Estimates, from a fitted model

For each compound: ML-estimated energy gap [electronvolts]; ML-estimated highest optical phonon frequency [cm⁻¹]; ML-estimated thermal conductivity κ [W/(m K)]; ML-estimated volume per atom [Å³/atom]
Hg4LiGa5Se12 1.76 346 0.97 25
ZnPrAsS 1.29 285 1.85 22
Mo0.96Sb0.04Cl3 1.91 403 2.03 24
Mn2TeO6 1.96 782 9.0 10.9
In0.59Ga0.41CuS2 1.82 361 3.76 20
Li2ZnGe0.7Sn0.3Se4 1.96 381 2.53 23
BaMn2O5 1.66 718 2.86 12.8
Si0.33Mg2Ge0.67 0.72 279 3.85 22
LaCoS3 0.58 366 1.73 19.3
SiH6CBr3N3 4.58 3178 1.31 15.7
Tm2SeN2 1.50 685 4.57 16.6
BiOBr0.14I0.86 1.70 469 0.86 24
TlBiAs2Se6 0.97 265 0.51 26
Fe4HCl6 [No. 31] 3.15 934 1.50 19.9
SnTeI 1.36 185 0.69 37
magnesium germanium arsenide (MgGeAs2) 1.49 313 8.4 24
B5FeKO9 3.19 1522 3.86 10.7
GeP0.2As0.8 0.88 341 7.5 22
Pb0.2Ba0.8S [No. 225] 2.46 214 1.02 31
Ba3GdInS5.96Te0.04 2.90 336 0.82 27
calcium arsenide (Ca3As2) 1.56 243 2.84 28
Zn0.98Hg0.02In2S4 2.73 378 3.07 23
SrMn4Cu3O12 0.77 657 4.33 9.6
C8B2ClF3 3.57 2348 5.7 13.6
CuCd3(OCl2)2 2.57 589 1.65 19.8
Ba0.9Sr0.1Te 3.15 120 2.55 42
neodymium diselenide (NdSe2) 1.00 208 3.15 24
Sr4V2(Te2O7)3 2.90 871 1.20 15.6
LiSm3Zn9CdP10 0.91 364 2.37 19.6
Sb0.58Y0.03Bi1.31S3.08 1.30 320 0.71 25
Ir3Te8O8 1.21 554 3.50 18.7
Ag3SeBr0.24I0.76 0.88 206 0.213 24